Compound & Symmetry & System & Functional & Result \\
\hline
Fe4InSb12 & Im-3 & (301) surface & ML-RPBE & ΔE_S (RPBE) -0.4 eV \\
Mg$_2$MoN(103) surface & Immm & - & an ML model of the study of adsorption in HSE06 (starting from r2SCAN's structures) & ΔE_H* (HSE06) -0.8 eV \\
Ni6Si2B & P-62m & (11-21) surface & an ML model of the study of adsorption in HSE06 (starting from r2SCAN's structures) & ΔE_H* (HSE06) -0.8 eV \\
CoPO$_4$·H$_2$O(71-1) surface & C2/c & - & an ML model of the study of adsorption in HSE06+D4 (starting from r2SCAN's structures) & ΔE_H* (HSE06+D4) -1.8 eV \\